Surrogate-model predictions

Crystal; Functional; Remark; Result
HfSi(210)/ZnO(10-10) interface; ML-predicted r2SCAN+rVV10; this method failed a lab check: work of separation; work of interfacial separation 1.94 J/m2
BaMg2Sb2(10-11)/RuGa2(111) interface; ML-predicted r2SCAN+rVV10; -; work of interfacial separation 1.33 J/m2
Pm-3n V3Si(110) on Fm-3m Pd(100); ML-predicted r2SCAN+rVV10; -; work of interfacial separation 4.96 J/m2
Nb6C5(021)/CoPt(001) interface; ML-predicted r2SCAN+rVV10; -; work of interfacial separation 3.69 J/m2
ZrB2(10-11)/TlBiTe2(10-14) interface; ML-predicted r2SCAN+rVV10; this method failed a lab check: work of separation; work of interfacial separation 1.51 J/m2
CoGa3(001)/IrGe4(10-11) interface; ML-predicted r2SCAN+rVV10; -; work of interfacial separation 2.42 J/m2
Rh(001) in contact with Ca-terminated orthorhombic perovskite-structured CaTiO3(010); ML-predicted r2SCAN+rVV10; this method failed a lab check: a work of adhesion's change between two substrates; work of separation (WoS) 1.31 J/m2
Ta2Se3(10-1)/YN(100) interface; ML-predicted r2SCAN+rVV10; this method failed a lab check: work of separation; work of interfacial separation 0.8 J/m2